formula & method & remark & work per unit area to separate the interface into two free surfaces [J m-2] \\
\hline
Pm-3m MgAu(111) on Fm-3m Co2MnSn(100), fit 2 & ML-r2SCAN+rVV10 & this method failed a lab check & 3.10 \\
SrHBr(001)/Si(110) interface & ML-r2SCAN+rVV10 & this method failed a lab check & 0.22 \\